Estimates for ideal, clean interfaces

formula & functional & remark & work of separation [J/m²] \\
\hline
tetragonal FePt(101)/wolframite InNbO₄(010) interface & ML-predicted r2SCAN+rVV10 & this method failed a lab check: work of separation & 1.33 \\
Pm-3n Nb3Pt(111) on Fm-3m RbI(100) & ML-predicted r2SCAN+rVV10 & this method failed a lab check: work of separation & 0.65 \\
orthorhombic YSi(010)/rhombohedral KErS₂(101̄4) interface & ML-predicted r2SCAN+rVV10 & this method failed a lab check: work of separation & 1.26 \\
orthorhombic Ru₅Si₃(010)/hexagonal LaZn₅(101̄0) interface & ML-predicted r2SCAN+rVV10 & - & 4.26 \\
Pt(111) on a Bi₂O₃(010) substrate & ML-predicted r2SCAN+rVV10 & this method failed a lab check: a work of adhesion's change between two substrates & 0.97 \\
cubic Laves phase PrPt₂(111)/TiSi₂(001) (Fddd) interface & ML-predicted r2SCAN+rVV10 & - & 3.23 \\
orthorhombic Fe₃Al₂Si₄(021)/tetragonal Fe₂B(211) interface & ML-predicted r2SCAN+rVV10 & - & 3.99 \\
Pnma Ni2Si(100) on Immm CsO(011) & ML-predicted r2SCAN+rVV10 & this method failed a lab check: work of separation & 0.6 \\
Pm-3m ErMg(100) on Pnma Ca2Ge(001) & ML-predicted r2SCAN+rVV10 & this method failed a lab check: work of separation & 1.4 \\
cubic YIr₂(111)/orthorhombic InSbS₃(001) interface & ML-predicted r2SCAN+rVV10 & this method failed a lab check: work of separation & 2.46 \\
P213 CoSi(100) on Fm-3m DyH2(110) & ML-predicted r2SCAN+rVV10 & - & 2.06 \\
CuAu(101) on a CeO₂(111) substrate & ML-predicted r2SCAN+rVV10 & this method failed a lab check: a work of adhesion's change between two substrates & 1.03 \\